Formula  Symmetry  System  Method  Remark  Result
Ba<sub>0.5</sub>Sr<sub>0.5</sub>Hf<sub>0.25</sub>Sn<sub>0.75</sub>O<sub>3</sub>–KTaO<sub>3</sub> heterointerface, strained to NaSbO<sub>3</sub> (001)  -  -  an ML model of a dielectric-dependent hybrid+SOC  this method failed a lab check  valence-band edge of Ba<sub>0.5</sub>Sr<sub>0.5</sub>Hf<sub>0.25</sub>Sn<sub>0.75</sub>O<sub>3</sub> above that of KTaO<sub>3</sub> -0.13 eV
LaAgSb  P63/mmc  -  ML-r2SCAN+rVV10  -  predicted energy band gap 0.00 eV
Ti<sub>2</sub>Bi<sub>3</sub>SbO<sub>11</sub>  Pnc2  -  ML-r2SCAN  -  m<sub>e</sub>* 1.39 mₑ
amorphous Hf<sub>0.71</sub>Lu<sub>0.19</sub>Zr<sub>0.1</sub>O<sub>0.762</sub>N<sub>0.762</sub>  -  -  ML-r2SCAN with HSE06's shift  a learned potential made the glass; this method failed a lab check  predicted optical band gap (Tauc) 3.18 eV
BaGa<sub>2</sub>(As<sub>2</sub>O<sub>7</sub>)<sub>2</sub>  P-1  -  ML-r2SCAN  -  hole eff. mass 5.9 mₑ
ScO<sub>2</sub>  C2/m  -  ML-r2SCAN  -  static relative permittivity 13.3
Sc<sub>2</sub>SrGeO<sub>6</sub>(10-14) surface  R-3  -  ML-RPBE  -  DFT (RPBE) adsorption energy for H* 0.46 eV
Hf<sub>2</sub>Ni<sub>3</sub>Al  P6<sub>3</sub>/mmc  -  ML-r2SCAN  -  bare plasma frequency ω<sub>pl</sub> 3.20 eV
NbTeSeI<sub>2</sub>  P-1  H interstitial  an ML model of the study of a defect (r2SCAN+rVV10, against HSE06's band edges)  further charges may be stable  ΔH<sub>f</sub> of the defect at E<sub>F</sub> = E<sub>VBM</sub> + E<sub>g</sub>/2 in its most favorable growth limit 1.61 eV
BaCuP<sub>2</sub>O<sub>7</sub>(011) surface  P-1  from the bulk band edges  ML-HSE06  -  ionisation energy 7.30 eV
Cd2SiO5  Imm2  -  ML-HSE06  -  predicted energy band gap 3.05 eV
Ba<sub>3</sub>CaSi<sub>2</sub>GeN<sub>8</sub>  C2/c  -  ML-r2SCAN  -  predicted energy band gap 2.41 eV
palmierite-type Ba<sub>3</sub>V<sub>2</sub>O<sub>8</sub>(01-12) deposited on cubic GaSb(110)  -  -  ML-r2SCAN+rVV10  this method failed a lab check  ideal work of separation 0.58 J m⁻²
Cu2ZnGeSe2Hg2  P21/m  -  ML-HSE06+D3  -  predicted energy band gap 0.00 eV
amorphous In<sub>27</sub>Si<sub>8</sub>P<sub>26</sub>Te<sub>39</sub>  -  -  ML-r2SCAN+rVV10  a learned potential made the glass  energy of formation from the elements -0.18 eV per atom
K<sub>2</sub>ZrBr<sub>2</sub>Cl<sub>4</sub>  C2/c  -  ML-HSE06  -  predicted energy band gap 4.34 eV
TlSbO<sub>2</sub>  C2/c  -  ML-r2SCAN  -  m<sub>e</sub>* 0.45 mₑ
amorphous Si84B11Li5  -  -  ML-r2SCAN  a learned potential made the glass  material density 3.64 g/cm^3
CoGaO<sub>3</sub>(41-50) surface  R-3  from the bulk band edges  ML-HSE06  -  ionisation energy 8.21 eV
Na<sub>2</sub>O<sub>2</sub>  P6<sub>3</sub>/mmc  neutral Na-site vacancy, Na-rich  ML-r2SCAN  -  E<sub>f</sub> 2.76 eV
MgBeHg3Te5  P1  (012) surface  ML-r2SCAN+rVV10  -  ionisation energy 5.39 eV
enargite-type Cu<sub>3</sub>PSe<sub>4</sub>  -  H interstitial  an ML model of the study of a defect (r2SCAN, against HSE06's band edges)  further charges may be stable  ΔH<sub>f</sub> of the defect at E<sub>F</sub> = E<sub>VBM</sub> + E<sub>g</sub>/2 in its most favorable growth limit 1.68 eV
TiN(001) on Li2CO3(001) (zabuyelite structure)  -  -  ML-r2SCAN+rVV10 with HSE06 band edges  -  barrier height Φ<sub>Bn</sub> 2.00 eV
IrPtZn<sub>6</sub>  P1  -  ML-r2SCAN+rVV10  -  bare plasma frequency ω<sub>pl</sub> 4.87 eV